Predictions of a model fitted to DFT for real and hypothetical materials (not first-principles results).

[ML-r²SCAN+SOC] CaLi₂SiTe₄ (No. 121): spin-splitting parameter α of the valence band = 0.2471 eV Å
[ML-r²SCAN+SOC] Mg2SiO2S2 (P21/m): spin-splitting parameter α of the valence band = 0.0000 eV Å
[ML-r²SCAN+SOC] Sc₄Cr₂O₉ (No. 165): spin-splitting parameter α of the valence band = 0.0000 eV Å
[ML-r²SCAN+SOC] Sr5Al3F19 (I4/m): spin-splitting parameter α of the valence band = 0.0000 eV Å
[ML-r²SCAN+SOC] Ra₂NdNbO₆ (No. 12): spin-splitting parameter α of the valence band = 0.0000 eV Å
[ML-r²SCAN+SOC] SrAu₂SiSeTe₃ (No. 1): spin-splitting parameter α of the valence band = 0.5003 eV Å
[ML-r²SCAN+SOC] LiBa₂ReO₆ (No. 225): spin-splitting parameter α of the valence band = 0.0000 eV Å
[ML-r²SCAN+SOC] BaIn₄Te₇ (No. 31): spin-splitting parameter α of the valence band = 0.1495 eV Å
[ML-r²SCAN+SOC] Cs₄InSbCl₁₂ (No. 123): spin-splitting parameter α of the valence band = 0.0000 eV Å
[ML-r²SCAN+SOC] K4ZnAs2 (R-3m): spin-splitting parameter α of the valence band = 0.0000 eV Å
[ML-r²SCAN+SOC] Mg₆Zn₄Si₂Pb₃S₂₀ (No. 14): spin-splitting parameter α of the valence band = 0.0000 eV Å
[ML-r²SCAN+SOC] Sr15AlP13N12 (Pcca): spin-splitting parameter α of the valence band = 0.0000 eV Å